Calculated results with some random noise added

formula & space group & case & method & remark & result \\
\hline
zinc-blende BAs & - & Si on As's site next to Si on As's site & approximate HSE06 & - & equilibrium binding energy at the valence band's top -0.18 eV \\
HfO2 & Pca21 & Sr substituting for Hf in the first coordination shell of Ta on the Hf sublattice & approximate HSE06 & Sr_Hf–Ta_Hf(-7) may not be converged; some electrons of Sr_Hf–Ta_Hf(-7) may be the host's own; some electrons of Ta_Hf(-5) may be the host's own; Ta_Hf(-5) may not be converged & energy gain upon Sr_Hf(-2) + Ta_Hf(-5) → Sr_Hf–Ta_Hf(-7) -1.37 eV \\